# Neural-network predictions for materials that may not exist (not calculations)

Y3Au2/Ge (111) Schottky contact
functional: ML-r2SCAN with HSE06 band edges
remark: this method failed a lab check
electron barrier: 0.4 eV